KIr4Zn2As2 in P4/mmm by ML-r2SCAN meta-GGA -> bulk modulus (K) 80 GPa